Estimated by a model fitted to DFT

{"formula": "alpha-quartz silicon(IV) oxide", "sg": "P3_221", "case": "vacancy–potassium complex (V_{Si}–K_{i})", "xc": "ML-DFT-HSE06", "complex binding energy (positive if bound) for (V_{Si}-K_{i})^0 from V_{Si}^- + K_{i}^+ [eV]": 3.41}